According to ML-r²SCAN+rVV10, bcc W(110)/rhombohedral SrSn$_{2}$As$_{2}$(0001) (remark: this method failed a lab check) has a work of separation of 1.7 J/m².

According to ML-r²SCAN+rVV10, hexagonal MoN(10$\bar{1}$0)/tetragonal CuInS$_{2}$(110) (remark: this method failed a lab check) has a work of separation of 1.6 J/m².

According to ML-r²SCAN+rVV10, rock-salt LiF(100)/body-centered tetragonal In(101), coincidence cell 2 (remark: this method failed a lab check) has a work of separation of 0.3 J/m².

At the ML-r²SCAN+rVV10 level, hexagonal SrCuAs(10$\bar{1}$0)/β-SiB$_{3}$(100), coincidence cell 2 (remark: this method failed a lab check) shows a work of separation of 2.1 J/m².

At the ML-r²SCAN+rVV10 level, Cmcm TiSi2(010) on F-43m AlP(110) (remark: this method failed a lab check) shows a work of separation of 1.9 J/m².

At the ML-r²SCAN+rVV10 level, cubic Sc$_{2}$O$_{3}$(100)/cubic RbF(100) (remark: this method failed a lab check) shows a work of separation of 1.1 J/m².

According to ML-r²SCAN+rVV10, C2/m Ni3Sn4(001) on P213 RuSi(100) (remark: this method failed a lab check) has a work of separation of 2.8 J/m².

According to ML-r²SCAN+rVV10, cubic KBr(100)/orthorhombic RuSb$_{2}$(010) (remark: this method failed a lab check) has a work of separation of 0.2 J/m².